| Formula | Symmetry | Theory | Remark | Result |
|---|---|---|---|---|
| Sc4Co3Ga16 | No. 5 | ML-r²SCAN | probably metallic, and in good metals electrons carry most of the heat | minimum lattice thermal conductivity 0.99 W/(m K) |
| GdF3 | P6322 | ML-r2SCAN+U | - | predicted least direct gap 7.13 eV |